Estimated by a model fitted to DFT

crystal & symmetry & case & method & remark & result \\
\hline
HfO2 & Pca21 & La-on-Hf substitution as a nearest neighbour of the Hf_i defect & ML-predicted HSE06 & shallow levels aren't counted & transition level above valence band (-3/-4) 5.95 eV \\
diamond cubic Si & - & H on Si's site next to Se on Si's site & ML-HSE06 & shallow levels aren't counted & transition level for 0/-1 relative to the VBM 0.95 eV \\
wurtzite GaN & - & Cl on N's site next to O on N's site & ML-HSE06 & shallow levels aren't counted & position of the +3/+1 level above the VBM 2.5 eV \\
monoclinic Ga2O3 & - & nearest-neighbour pair of a single C atom replacing O and a single Mn atom replacing Ga & ML-estimated HSE06 & shallow levels aren't counted & thermodynamic +3/+2 level above the valence band 2.53 eV \\
zinc-blende ZnTe & - & nearest-neighbour pair of a single Si atom replacing Te and one Cu atom in an interstitial position & estimated HSE06 & shallow levels aren't counted & transition level above valence band (+1/-1) 0.36 eV \\
sinoite (Si2N2O) & - & complex of La substituting for Si and the O interstitial at nearest-neighbour separation & surrogate HSE06 & shallow levels aren't counted & E(0/-1) − E_VBM 1.89 eV \\
α-Al2O3 & - & N replacing an O atom paired with interstitial Cr & ML-predicted HSE06 & shallow levels aren't counted & transition level above valence band (+4/+3) 0.27 eV \\
α-quartz SiO2 & - & interstitial H immediately neighbouring one P atom in place of a host Si atom & ML-predicted HSE06 & shallow levels aren't counted & ε(+2/0) above the valence band maximum 3.31 eV \\
diamond-cubic Ge & - & P on Ge's site next to Te on Ge's site & ML-HSE06 & shallow levels aren't counted & ε(+2/+1) − E_V 0.15 eV \\
rutile (TiO2) & - & Al on Ti's site next to interstitial Mn & ML-estimated HSE06 & shallow levels aren't counted & (+3/+2) level measured from the valence band maximum 1.3 eV \\
HfSiO4 & I41/amd & Cd at a site normally held by Si adjacent to the H interstitial & ML-predicted HSE06 & shallow levels aren't counted & transition level above valence band (0/-1) 1.4 eV \\
monoclinic ZrO2 & - & extra, interstitial Mn atom next to a Na_i interstitial & ML-predicted HSE06 & shallow levels aren't counted & transition level above valence band (+5/+4) 1.12 eV \\